Sc6Se3S2 (C2/m, No. 12) | ML-r2SCAN | G: 45 GPa
amorphous Al18.1Ba13.6Mg8.6Si5O46N8.8 | ML-r²SCAN+rVV10 (remark: a learned potential made the glass) | mass density ρm: 4.0 g cm⁻³